# Values estimated by a neural network for materials that may not exist (not calculations)

ML-r2SCAN meta-GGA gives Ba3Sc4Sn4P6O32 in C2/m a rigidity modulus of 54 GPa. ML-r2SCAN meta-GGA predicts that Zn2NbAsO6 in C2/c has a rigidity modulus of 36 GPa. ML-r2SCAN meta-GGA gives BaLa2SnTe2 in C2/c a rigidity modulus of 24 GPa. ML-r2SCAN meta-GGA gives Ca2CuSb in Fm-3m a rigidity modulus of 30 GPa. ML-r2SCAN meta-GGA gives FrAsTeO6 in P312 a rigidity modulus of 29 GPa. ML-r2SCAN meta-GGA predicts that Al2Si2Mo in P213 has a rigidity modulus of 75 GPa. ML-r2SCAN meta-GGA gives RbAl3Ge3O10(OH)2 in Pmna a rigidity modulus of 37 GPa. ML-r2SCAN+U predicts that VBe4O4F in P-3m1 has a rigidity modulus of 102 GPa. ML-r2SCAN meta-GGA gives Ca6CuIn5 in Cmmm a rigidity modulus of 21 GPa. ML-r2SCAN meta-GGA predicts that Li2MgNi in F-43m has a rigidity modulus of 22 GPa. ML-r2SCAN+rVV10 gives Ba2PbUS6 in C2/m a rigidity modulus of 18 GPa. ML-r2SCAN meta-GGA gives Ba15O14 in P21/c a rigidity modulus of 31 GPa. ML-r2SCAN meta-GGA predicts that NdZrCrB6 in Pbam has a rigidity modulus of 205 GPa. ML-r2SCAN+rVV10 gives Mn7SnPo4P4Os in P21/c a rigidity modulus of 28 GPa. ML-r2SCAN meta-GGA predicts that Sr3Fe2Sn3 in C2/m has a rigidity modulus of 24 GPa. ML-r2SCAN+rVV10 predicts that HfMgSbN in P1 has a rigidity modulus of 42 GPa. ML-r2SCAN meta-GGA gives BaCe2NiS5 in I4/mcm a rigidity modulus of 35 GPa. ML-r2SCAN meta-GGA gives In2Cr3SnO8 in P2/m a rigidity modulus of 66 GPa. ML-r2SCAN meta-GGA predicts that SnSi in C2/m has a rigidity modulus of 38 GPa. ML-r2SCAN+rVV10 gives Na2ThP2 in P3m1 a rigidity modulus of 28 GPa. ML-r2SCAN meta-GGA predicts that CdSc2O2 in I4/mmm has a rigidity modulus of 35 GPa. ML-r2SCAN+U predicts that In5O8 in Pbca has a rigidity modulus of 54 GPa. ML-r2SCAN meta-GGA predicts that Sr2InSi2 in C2/m has a rigidity modulus of 28 GPa. ML-r2SCAN meta-GGA predicts that NbPdSn in P63/mmc has a rigidity modulus of 47 GPa.